Machine-learning estimates, not calculations

| Crystal | Theory | Remark | Work of separation [J/m²] |
|---|---|---|---|
| I4/mcm W2B(001) on P4/nmm BiOBr(001) | ML-predicted r2SCAN+rVV10 | this method failed a lab check: work of separation | 0.8 |